Machine-learning estimates, not calculations

According to surrogate HSE06, interstitial K next to interstitial Na in alpha-quartz SiO2 (P3221) has a stabilization energy of the pair in K_i(+1) + Na_i(+1) → K_i–Na_i(+2) of -0.96 eV.

According to ML-estimated HSE06, the Ga-on-Ge substitution as a nearest neighbour of the Y_Ge substitutional defect in argutite (GeO2) has a neutral complex dissociation energy of 0.82 eV.